Rough figures, taken from calculations and perturbed at random

## monoclinic HfO2 (P21/c, monoclinic), Al-In pair (Al_Hf–In_Hf)
approximate HSE results
remark: the host may rearrange around Al_Hf–In_Hf(0)
association energy (positive means attraction) for neutral defects: 1.9 eV

## α-quartz SiO2, Hf-Hf pair (Hf_Si–Hf_Si)
approximate HSE results
association energy (positive means attraction) for Hf_Si⁰ + Hf_Si⁰ -> (Hf_Si-Hf_Si)⁰: -0.57 eV

## β-Ga2O3, Sn-Zr pair (Sn_Ga–Zr_Ga)
approximate HSE results
association energy (positive means attraction) for neutral defects: -0.52 eV

## monoclinic ZrO2, Ge-Ge pair (Ge_Zr–Ge_Zr)
approximate HSE results
ε(+/0) − Ev: 0.09 eV

## α-quartz GeO2 (P3121), Y on Ge's site next to a vacancy of O
approximate HSE results
remark: Y_Ge can rearrange into a lower defect
association energy (positive means attraction) for neutral defects: 2.15 eV

## cubic BAs (F-43m), As on B's site next to Si on B's site
approximate HSE results
ε(2+/+) − Ev: 0.65 eV

## zinc-blende SiC, C-vacancy pair (C_Si–V_Si)
approximate HSE results
remark: C_Si–v_Si(+1) can rearrange into a lower defect; C_Si–v_Si can rearrange into a lower defect
ε(+/0) − Ev: 0.2 eV

## GaN, P-P pair (P_N–P_N)
approximate HSE results
association energy (positive means attraction) for Fermi level in the middle of the gap: 0.01 eV

## wurtzite AlN (P63mc), Ga on Al's site next to Zr on Al's site
approximate HSE results
association energy (positive means attraction) for Ga_Al⁰ + Zr_Al⁺ -> (Ga_Al-Zr_Al)⁺: 0.16 eV

## Al2O3 (R-3c, rhombohedral), S–vacancy pair moving on the O sublattice, corundum, net charge 0
approximate r²SCAN results
remark: At the highest saddle the closed shell isn't the lowest electronic state
migration energy barrier Em parallel to the (0 0 1) plane: 4.98 eV

## ZnO, F-N pair (F_O–N_O)
approximate HSE results
remark: F_O–N_O(+5) has rearranged away from the named sites; F_O–N_O(+5) may not be converged; the host may rearrange around N_O(+3)
association energy (positive means attraction) for Fermi level at the valence band maximum: -1.41 eV

## ZnS (F-43m, cubic), Ti–vacancy pair moving on the Zn sublattice, zinc-blende, net charge 0
approximate HSE results
three-dimensional migration energy: 1.65 eV

## MgO (Fm-3m), Ga on Mg's site next to Na on Mg's site
approximate HSE results
association energy (positive means attraction) for Ga_Mg⁻ + Na_Mg⁻ -> (Ga_Mg-Na_Mg)²⁻: -0.32 eV

## InGaZnO4 (P2/m, monoclinic), W-F pair (W_In–F_i), ordered alloy phase
approximate HSE results
ε(2+/+) − Ev: 2.35 eV

## Ge, As hopping between interstitial positions, singly positive
approximate r²SCAN results
three-dimensional migration energy: 0.08 eV

## zircon-type HfSiO4, B-vacancy pair (B_Si–V_O)
approximate HSE results
remark: B_Si–v_O(-4) has rearranged away from the named sites; some electrons of B_Si–v_O(-4) may be the host's own; B_Si–v_O(-4) may not be converged; some electrons of v_O(-3) may be the host's own
association energy (positive means attraction) for B_Si⁻ + V_O³⁻ -> (B_Si-V_O)⁴⁻: -1.4 eV